Machine-learning estimates, not calculations

Within surrogate r2SCAN+rVV10, cubic ScNi2(111)/rhombohedral YOF(0001) (remark: this method failed a lab check: work of separation) is found to have a work of separation of 0.89 J/m².

cubic Th(100)/monoclinic Ca3V2O8(11-2) was studied in surrogate r2SCAN+rVV10 (remark: this method failed a lab check: work of separation), where its work of separation equals 1.78 J/m².

Within surrogate r2SCAN+rVV10, P-3m1 Ti2O(0001) on I-42d CuGaS2(101) (remark: this method failed a lab check: work of separation) is found to have a work of separation of 3.24 J/m².

Within surrogate r2SCAN+rVV10, tetragonal SrNb4O6(001)/cubic SiC2N4(100) (remark: this method failed a lab check: work of separation) is found to have a work of separation of 1.55 J/m².

Pb(111) on TiSi2(010) (C49 structure) was studied in surrogate r2SCAN+rVV10 (remark: this method has passed no lab check, and failed one on pairs that react), where its work of separation equals 1.34 J/m².

tetragonal Zr2Ni(211)/rhombohedral RbLuSe2(0001) was studied in surrogate r2SCAN+rVV10 (remark: this method failed a lab check: work of separation), where its work of separation equals 0.33 J/m².

orthorhombic TlF(100)/rhombohedral Cr2O3(01-12) was studied in surrogate r2SCAN+rVV10, where its work of separation equals 0.52 J/m².

Within surrogate r2SCAN+rVV10, cubic LaBi(100)/trigonal Pr2O2S(0001) (remark: this method failed a lab check: work of separation) is found to have a work of separation of 0.76 J/m².

Fm-3m Pt(111) on Pna21 MgGeN2(100) was studied in surrogate r2SCAN+rVV10 (remark: this method failed a lab check: work of separation), where its work of separation equals 2.51 J/m².

Within surrogate r2SCAN+rVV10, hexagonal Dy(0001)/rhombohedral HgIn(01-12) is found to have a work of separation of 2.21 J/m².

Within surrogate r2SCAN+rVV10, Pm-3m NdCd(110) on Fm-3m Mg2Sn(110) (remark: this method failed a lab check: work of separation) is found to have a work of separation of 1.46 J/m².

Within surrogate r2SCAN+rVV10, monoclinic Pt5Se4(001)/tetragonal InGaSb2(100) [zincblende (110)] (remark: this method failed a lab check: work of separation) is found to have a work of separation of 1.01 J/m².